# Properties predicted by machine learning for real and hypothetical materials

Rb2Ca12ZrPo3Ge3Te6 (P-1)
functional: ML-r²SCAN+rVV10
effective mass of holes: 3.3 m0

Na4CaSi2Se6 (I41/a)
functional: ML-r²SCAN+rVV10
effective mass of holes: 2.85 m0